Surrogate-model predictions

ML-predicted r²SCAN+rVV10 run on L12 ThRh₃(111)/cubic RuAl(110) finished: W_sep = 3.93 J m-2
ML-predicted r²SCAN+rVV10 run on Pm-3m CoAl(100) on P6/mmm NbAu2(11-20) finished: W_sep = 5.27 J m-2
ML-predicted r²SCAN+rVV10 run on rutile RuO₂(110)/tetragonal Hf₅Te₄(110) finished: W_sep = 2.45 J m-2
ML-predicted r²SCAN+rVV10 run on hexagonal Ru(101̄1)/tetragonal Nb₄N₅(001) finished: W_sep = 3.11 J m-2
ML-predicted r²SCAN+rVV10 run on hexagonal Ni₃N(0001)/bcc Mo(100) finished: W_sep = 4.82 J m-2
ML-predicted r²SCAN+rVV10 run on cubic GaSb(111)A/hexagonal WS₂(0001) finished: W_sep = 0.3 J m-2
ML-predicted r²SCAN+rVV10 run on Cmcm Sr3Sn2O7(100) on I4mm BaSrTi2O6(110) [perovskite (100)] finished: W_sep = 2.98 J m-2
ML-predicted r²SCAN+rVV10 run on L12 NbRh₃(110)/α-W(110) finished: W_sep = 5.36 J m-2
ML-predicted r²SCAN+rVV10 run on P-3m1 SiTe2(10-10) on C2/m Zn2V2O7(110) (remark: this method failed a lab check: work of separation) finished: W_sep = 0.34 J m-2
ML-predicted r²SCAN+rVV10 run on tetragonal HfSiS(001)/trigonal Pr₂O₂S(011̄1) (remark: this method failed a lab check: work of separation) finished: W_sep = 0.46 J m-2
ML-predicted r²SCAN+rVV10 run on tetragonal CoSn₂(100)/α-Ta(111) finished: W_sep = 3.67 J m-2
ML-predicted r²SCAN+rVV10 run on monoclinic Nb₂Se(001)/fcc Pt(111) finished: W_sep = 2.43 J m-2
ML-predicted r²SCAN+rVV10 run on cubic Yb(110)/triclinic In₄Sn₃O₁₂(100) (remark: this method failed a lab check: work of separation) finished: W_sep = 3.06 J m-2
ML-predicted r²SCAN+rVV10 run on monoclinic Nb₆C₅(111̄)/cubic NbN(100) finished: W_sep = 3.16 J m-2
ML-predicted r²SCAN+rVV10 run on cubic Ni₃Ge(100)/tetragonal Cu₂HgGeS₄(001) (remark: this method failed a lab check: work of separation) finished: W_sep = 2.82 J m-2
ML-predicted r²SCAN+rVV10 run on R-3c Ti2O3(01-12) on Cmcm ZrSi(001) finished: W_sep = 2.25 J m-2
ML-predicted r²SCAN+rVV10 run on Pnnm PtGe2(110) on I41md NbP(103) finished: W_sep = 1.84 J m-2
ML-predicted r²SCAN+rVV10 run on hexagonal Ti₃Se₄(101̄0)/half-Heusler DyNiSb(110) (remark: this method failed a lab check: work of separation) finished: W_sep = 1.35 J m-2
ML-predicted r²SCAN+rVV10 run on tetragonal CuAlS₂(101)/antifluorite Na₂O(110) finished: W_sep = 1.17 J m-2
ML-predicted r²SCAN+rVV10 run on hexagonal Sr₃GaN₃(0001)/trigonal Ag₂BaS₂(0001) finished: W_sep = 1.41 J m-2
ML-predicted r²SCAN+rVV10 run on Zn(0001)/PdCoO₂(011̄2) (delafossite type) stack (remark: this method has passed no lab check, and failed one on pairs that react) finished: W_sep = 1.41 J m-2
ML-predicted r²SCAN+rVV10 run on TiO₂(112) (I4₁/amd)/cubic RuS₂(100) finished: W_sep = 1.05 J m-2
ML-predicted r²SCAN+rVV10 run on fluorite-type DyH₂(110)/fcc Pt(100) finished: W_sep = 3.63 J m-2
ML-predicted r²SCAN+rVV10 run on hexagonal FeSn(0001)/hexagonal Nb₅N₆(0001) finished: W_sep = 2.43 J m-2
ML-predicted r²SCAN+rVV10 run on orthorhombic NiGe(001)/tetragonal ZrSiS(001) finished: W_sep = 0.94 J m-2
ML-predicted r²SCAN+rVV10 run on scheelite-type SrZnF₄(112)/cubic CaF₂(111) finished: W_sep = 1.09 J m-2
ML-predicted r²SCAN+rVV10 run on P42/mnm RuO2(101) on Fm-3m CaS(100) (remark: this method failed a lab check: work of separation) finished: W_sep = 0.67 J m-2
ML-predicted r²SCAN+rVV10 run on Pd(001)/Pd₂Si(112̄1) (Fe2P type) stack (remark: this method has passed no lab check, and failed one on pairs that react) finished: W_sep = 3.64 J m-2
ML-predicted r²SCAN+rVV10 run on cubic YZn(110)/C15 MgCu₂(111) finished: W_sep = 2.89 J m-2
ML-predicted r²SCAN+rVV10 run on cubic ZrO₂(111)/SiC(111)B (F4̄3m) finished: W_sep = 2.19 J m-2
ML-predicted r²SCAN+rVV10 run on cubic ZnSe(100)/tetragonal SrTiN₂(001) finished: W_sep = 1.24 J m-2
ML-predicted r²SCAN+rVV10 run on hexagonal Dy(101̄1)/tetragonal TiSb₂(110) finished: W_sep = 2.52 J m-2